Crystal; Space group; Method; Result
NH4RbBr2; I41/amd; ML-r2SCANh; electronic contribution to the dielectric constant 2.59
Cs2K4Rb12Sb3As3; #2; ML-r2SCAN and r2SCAN+rVV10; electronic contribution to the dielectric constant 6.01
BaAl2S4; #70; ML-r2SCANh; electronic contribution to the dielectric constant 4.04
SmGaO4; #141; ML-r²SCAN; electronic contribution to the dielectric constant 3.73
PrZr2TlS4O4; #2; ML-r²SCAN; ε_∞ (r2SCAN) 5.68
CsSnBrF2; Cm; ML-HSE06; electronic contribution to the dielectric constant 3.00
Ga2Cu2O5; Pna21; ML-HSE06; electronic contribution to the dielectric constant 4.08
In3GaO4; P21/m; ML-r²SCAN; ε_∞ (r2SCAN) 6.23
Al3Tl2Zn3P3S4; #1; ML-r²SCAN; ε_∞ (r2SCAN) 7.15
Sr3Pb2O7; #4; ML-r²SCAN; electronic contribution to the dielectric constant 4.75
alpha-BiNbO4; -; ML-r²SCAN; electronic contribution to the dielectric constant 5.51
alpha-AgCuPO4; -; ML-HSE06; electronic contribution to the dielectric constant 3.51